Output of a DFT surrogate for possibly hypothetical materials

monoclinic GeS4Tl2 (space group Cm) | ML-HSE06 | predicted band-gap energy: 2.35 eV
CsLuMgSe3 (space group Cmcm) | ML-HSE06 | predicted band-gap energy: 3.37 eV
Fr2NpO2At4 (space group C2/m) | ML-HSE06 | predicted band-gap energy: 1.52 eV
Ge2MoS7 (space group Pc) | ML-G0W0 with spin-orbit coupling | predicted band-gap energy: 2.52 eV
monoclinic Bi4K5LaTe10 (space group P21) | ML-HSE06 | predicted band-gap energy: 1.68 eV
cubic AsRb3Se3 (space group P213) | ML-HSE06 | predicted band-gap energy: 3.07 eV
trigonal C8KO6Ta3Ti9 (space group P31m) | ML-HSE06 | predicted band-gap energy: 0.00 eV
tetragonal NiRhSi2Ti (space group I-4m2) | ML-HSE06 | predicted band-gap energy: 0.00 eV
monoclinic Ba6NNiP2 (space group P21/c) | ML-HSE06 | predicted band-gap energy: 0.00 eV
monoclinic AlCl2H2N4Tl3 (space group P21/m) | ML-HSE06+D3 | predicted band-gap energy: 2.19 eV
triclinic Mo2O7Sm2 (space group P-1) | ML-HSE06 (remark: 4f levels left out) | predicted band-gap energy: 1.22 eV
CsSO3Br (space group I4/m) | ML-HSE06 | predicted band-gap energy: 5.57 eV
orthorhombic As4HfK4Sr2 (space group Cmc21) | ML-HSE06 | predicted band-gap energy: 1.88 eV
Rb2ZnO2 (space group P21/c) | ML-HSE06 | predicted band-gap energy: 3.20 eV
carlfriesite (CaO8Te3) | ML-HSE06 | predicted band-gap energy: 3.71 eV
tetragonal O4RaW (space group I41/a) | ML-DD-r2SCANH with spin-orbit coupling | predicted band-gap energy: 7.94 eV
orthorhombic CdCu2S2Se2Si (space group Fmm2) | ML-HSE06 | predicted band-gap energy: 1.90 eV
LiMnV12O26 (space group Ama2) | ML-HSE06 | predicted band-gap energy: 0.93 eV
monoclinic indium(III) bromide (space group P21/c) | ML-HSE06 | predicted band-gap energy: 3.48 eV
SrV6O11 (space group Cmcm) | ML-HSE06 | predicted band-gap energy: 1.23 eV
monoclinic C7H2NBr2Cl (space group P21/m) | ML-HSE06 | predicted band-gap energy: 3.49 eV
Cu2TeSe3 (space group Pm) | ML-HSE06 | predicted band-gap energy: 0.00 eV
CsPbIBr2 (space group P4/mbm) | ML-G0W0 with spin-orbit coupling | predicted band-gap energy: 2.20 eV
tetragonal H5PdRb3 (space group P4/mbm) | ML-GW (G₀W₀@r2SCAN) | predicted band-gap energy: 5.02 eV
monoclinic SiTe3 (space group P21/c) | ML-DD-RSH-CAM with spin-orbit coupling | predicted band-gap energy: 1.42 eV
rhombohedral La4N4Th (space group R-3m) | ML-HSE06 | predicted band-gap energy: 0.00 eV
Mn(NO3)(SO4) (space group P21/m) | ML-HSE06 | predicted band-gap energy: 2.20 eV
monoclinic Bi2Hg3MgSe10Zn3 (space group Cc) | ML-HSE06 | predicted band-gap energy: 1.54 eV
trigonal RbSb (space group P3221) | ML-HSE06+D3 | predicted band-gap energy: 1.12 eV
triclinic Bi6Ge2O16Sr3 (space group P-1) | ML-HSE06 | predicted band-gap energy: 3.88 eV
monoclinic CaLa3Mn4O12 (space group Pm) | ML-HSE06 | predicted band-gap energy: 0.00 eV
BaCe2CdS5 (space group I4/mcm) | ML-HSE06 | predicted band-gap energy: 2.40 eV